ML estimates

Mo3Ga on BeTe(001)
functional: ML-r2SCAN with HSE06 band edges
remark: this method failed a lab check
n-SBH: 2.09 eV

YFeO3 in Pnma, (001) surface
functional: ML-r²SCAN
ionization potential: 5.37 eV

PtAu2F8 in P21/c
functional: ML-r2SCAN+U
G: 13.6 GPa

CaSiN2 in P41212, (101) facet
functional: ML-r²SCAN
ionization potential: 3.95 eV

Mn in Pm-3n
functional: ML-r²SCAN
predicted band gap: 0.00 eV

amorphous Hf39Ta37Si24 oxynitride with 91% N
functional: ML-r²SCAN
remark: a learned potential made the glass
total dielectric constant (electronic + ionic): 22.2

La2Pd2O5 in P42/m, interstitial As, in the growth that favours it most
functional: ML-r2SCAN with HSE06 band edges
remark: further charges may be stable
ΔHf (EF = E_VBM + Eg/2): 5.19 eV

amorphous SiO2/HfO2 with an oxide layer of 75% V and 25% Ba
functional: ML-r²SCAN
remark: a learned potential made the glass; this method failed a lab check; the HfO2 is largely crystalline
threshold voltage shift: -0.594 V

BaTiO3/Ba0.5Sr0.5Hf0.25Ti0.75O3 on K0.5Ag0.5Ta0.5Nb0.5O3(001)
functional: an ML model of a dielectric-dependent hybrid + spin-orbit coupling
remark: this method failed a lab check
valence band lineup (BaTiO3 measured from Ba0.5Sr0.5Hf0.25Ti0.75O3): 0.28 eV

TlFeTe2 in Fdd2, at 300 K
functional: ML-r2SCAN+rVV10
κL (isotopically pure): 0.35 W m-1 K-1

AlVS4 in P-1, (001) facet, from the bulk band edges
functional: ML-r²SCAN
ionization potential: 6.61 eV

Ba3Ca3Cd4BrCl19 in R-3
functional: ML-r2SCAN+rVV10
formation energy from the elements: -2.32 eV per atom

C12H8MnF4S2 in C2/c
functional: ML-r2SCAN+rVV10
G: 6.1 GPa

La2Ir3Ga in R-3m
functional: ML-r²SCAN
formation energy from the elements: -0.79 eV per atom

non-crystalline Si0.68La0.32O1.84
functional: ML-r²SCAN
remark: a learned potential made the glass
predicted band gap including tail states: 4.55 eV

1L ZrNCl in contact with ZrC(100)
functional: ML-r2SCAN+rVV10 with HSE06 band edges
remark: this method failed a lab check
n-SBH: 0.05 eV

Ti on an a-SiO2 substrate
functional: ML-r²SCAN
remark: a learned potential made the glass
work of separation with slabs frozen at the interface geometry: 3.48 J/m2

ScZn/SiGe(100) Schottky contact
functional: ML-r2SCAN with HSE06 band edges
remark: this method failed a lab check
n-SBH: 0.29 eV

non-crystalline La0.46Hf0.32Ga0.12Zr0.1O1.71
functional: ML-r2SCAN+rVV10
remark: a learned potential made the glass
mass density ρm: 7.02 g/cm3

Cr4AlSi6 in Cmmm, neutral Cr vacancy, Cr-rich
functional: ML-r²SCAN
formation enthalpy: 1.93 eV

ZrPdSi in I4/mmm, pair of Pd_Zr and Zr_Pd antisite defects, charge: 0
functional: ML-r²SCAN
formation energy of a close antisite pair: 2.89 eV

NbWSeS3 in Pm
functional: ML-r²SCAN
bulk resistivity at room temperature: 92 μΩ·cm

Ag3TaSe3S in R3m
functional: ML-r2SCAN and r2SCAN+rVV10
high-frequency dielectric constant: 4.98

NaAuHfO3 in Imma, (001) facet
functional: an ML model of the study of adsorption in HSE06 (starting from r2SCAN's structures)
adsorption energy E_ads of CO calculated with the HSE06 hybrid functional: -0.83 eV

P42/nmc Nb4O5(100)/Cc Cu2SiSe3(010) junction
functional: ML-r2SCAN+rVV10
remark: this method failed a lab check
work of separation per unit area: 2.31 J/m2

Bi(0001) on MoN(10−11) (δ-MoN structure)
functional: ML-r2SCAN+rVV10
remark: this method failed a lab check
interface separation energy: 1.29 J/m2

ordered HfSe0.5S1.5 in P-3m1
functional: ML-r2SCAN+rVV10
remark: without LO-TO splitting
ω_max(Γ): 325 1/cm

non-crystalline Ga0.67Zr0.33O1.665
functional: ML-r2SCAN+rVV10
remark: a learned potential made the glass
per-atom formation energy: -2.59 eV per atom

Ba2CrSbO6 in Fm-3m
functional: ML-r2SCAN+U
predicted band gap: 1.65 eV

Pt(111)/KBr(001) stack
functional: ML-r2SCAN+rVV10 with HSE06 band edges
n-SBH: 3.06 eV

MgCu2Si in Cmcm, (112) facet
functional: ML-r²SCAN
surface energy σ: 1.10 J/m2

C12H18MoS6 in P-1
functional: ML-r2SCAN and r2SCAN+rVV10
high-frequency dielectric constant: 4.51